Estimated by a model fitted to DFT

Q: What does estimated r2SCAN+rVV10 give for a film of tetragonal TaO2 (100) on NiAs-type RhTe (10-10)?
A: The work of separation is 0.29 J m⁻².

Q: What does estimated r2SCAN+rVV10 give for a film of cubic Ir3Ge7 (110) on rock-salt NaH (100) (remark: this method failed a lab check: work of separation)?
A: The work of separation is 0.9 J m⁻².

Q: What does estimated r2SCAN+rVV10 give for a film of tetragonal Sn (101) on orthorhombic V6Si5 (011)?
A: The work of separation is 2.06 J m⁻².

Q: What does estimated r2SCAN+rVV10 give for a film of C15 MgCu2 (100) on L12 NbRh3 (100)?
A: The work of separation is 3.67 J m⁻².